Estimated by a model fitted to DFT

compound & functional & remark & work of separation [J/m^2] \\
\hline
Pnma GeS(001) on P-3m1 CaMg2As2(0001) & surrogate r2SCAN+rVV10 & - & 0.43 \\
SrP(10-10)/AlInAs$_2$(112) [zincblende (110)] interface & surrogate r2SCAN+rVV10 & - & 1.13 \\
Cd(10-10)/Y$_3$Ge$_4$(001) interface & surrogate r2SCAN+rVV10 & - & 1.62 \\
ZrSi$_2$(001)/Hf$_3$Ge$_2$(100) interface & surrogate r2SCAN+rVV10 & - & 3.81 \\
Sr(001) on Zr-ended Zr2SnC(0001) (211 MAX structure) & surrogate r2SCAN+rVV10 & this method has passed no lab check, and failed one on pairs that react & 1.56 \\
HoTl(111)/YZn(111) interface & surrogate r2SCAN+rVV10 & - & 2.62 \\
HoTe(100)/PbS(100) interface & surrogate r2SCAN+rVV10 & this method failed a lab check: work of separation & 1.03 \\
Pm(0001)/NdGa$_2$(10-11) interface & surrogate r2SCAN+rVV10 & - & 2.35 \\
RbLaS2(10-14) [R-3m] with a LiGa(100) [Fd-3m] overlayer & surrogate r2SCAN+rVV10 & this method failed a lab check: work of separation & 0.79 \\
FeRh(110)/Sc$_3$InN(110) interface & surrogate r2SCAN+rVV10 & - & 2.4 \\
Fm-3m Co2FeAl(100) on Im-3m Fe(110) & surrogate r2SCAN+rVV10 & - & 4.55 \\
Tm(10-11)/Pt$_2$Si(101) interface & surrogate r2SCAN+rVV10 & - & 4.06 \\
Im-3m Ta(110) on Pnnm OsSb2(110) & surrogate r2SCAN+rVV10 & this method failed a lab check: work of separation & 2.81 \\
NbAs(101)/VH$_2$(111) interface & surrogate r2SCAN+rVV10 & - & 2.12 \\
TiAl(101) on a C49-structured ZrSi$_2$(001) substrate & surrogate r2SCAN+rVV10 & this method has passed no lab check, and failed one on pairs that react & 3.13 \\
Co$_2$FeAl(111)/LiF(100) interface & surrogate r2SCAN+rVV10 & this method failed a lab check: work of separation & 0.33 \\
PtCoO$_2$(0001)/SrCO$_3$(100) interface & surrogate r2SCAN+rVV10 & this method failed a lab check: work of separation & 1.66 \\
Fm-3m MgS(100) on Fm-3m CrN(100) & surrogate r2SCAN+rVV10 & - & 0.58 \\
Pm-3m RuAl(111) on Cmcm YSi(001) & surrogate r2SCAN+rVV10 & - & 3.9 \\
SrTl(100)/Tl(10-11) interface & surrogate r2SCAN+rVV10 & - & 1.12 \\
LiGa(100)/ScPt$_3$(100) interface & surrogate r2SCAN+rVV10 & - & 3.66 \\
WB(001)/CoSn$_2$(101) interface & surrogate r2SCAN+rVV10 & - & 2.38 \\
CoPt(101)/TiB(101) interface & surrogate r2SCAN+rVV10 & - & 4.62 \\
CuPd(110) on an orthorhombic perovskite-structured LaGaO$_3$(100) substrate & surrogate r2SCAN+rVV10 & this method failed a lab check: a work of adhesion's change between two substrates & 1.45 \\
PtSe$_2$(0001)/δ-NbN(100) interface & surrogate r2SCAN+rVV10 & - & 1.21 \\
AlInP$_2$(100) [zincblende (110)]/SrTiN$_2$(001) interface & surrogate r2SCAN+rVV10 & - & 0.87 \\
TiRe(110)/Cu$_2$GeTe$_3$(010) interface & surrogate r2SCAN+rVV10 & - & 2.48 \\
YSe(100)/La$_2$O$_2$Te(102) interface & surrogate r2SCAN+rVV10 & this method failed a lab check: work of separation & 0.9 \\
BAsO$_4$(100)/RbCaF$_3$(100) interface & surrogate r2SCAN+rVV10 & - & 0.36 \\
P-3m1 MgCl2(0001) on R-3m KErTe2(10-14) & surrogate r2SCAN+rVV10 & - & 0.19 \\
Y$_3$Ge$_4$(001)/Ca$_3$WO$_6$(010) interface & surrogate r2SCAN+rVV10 & this method failed a lab check: work of separation & 1.74 \\
Mg$_2$Sn(110)/Ge(110) interface & surrogate r2SCAN+rVV10 & - & 1.35 \\